Estimates, from a fitted model

# ML-estimated Debye temperature θ_D [K]; ML-estimated bulk modulus [GPa]; ML-estimated formation enthalpy [eV/atom]; ML-estimated Young's modulus [GPa]; ML-estimated atomic volume [Å³]
O₄Br₅ = 140 10 -0.11 15.2 23.1
K₃Zn₂SbO₆ (#12) = 390 80 -1.8 101 13.96
BaBrSi3 = 284 42 -0.79 65 24.9
ScPPd = 393 140 -1.3 184 15.69
Rh₁.₉₄Co₀.₀₆GeSi = 358 190 -0.67 205 13.98
Ca₂Ni₂Ga = 309 64 -0.37 80 20.1
BaP₆Pt₄ = 338 150 -0.9 180 17.82
LaMo4P12 = 531 150 -0.58 229 16.06
NdMn1.69Co0.31Si2 = 423 110 -0.61 177 16.63
Y₂MoO₅ = 498 160 -3.3 192 13.10
BaSbIr = 194 80 -0.73 75 27.4
CeBi₃Rh = 164 73 -0.61 76 26.5
MgY₂SrO₅ = 502 130 -3.6 190 13.21
K₂Cd₅Sn₃ = 159 31 -0.19 28.6 28.6
YAgGe = 336 90 -0.70 138 20.4
Pr2VCoO6 = 414 160 -3.0 160 11.89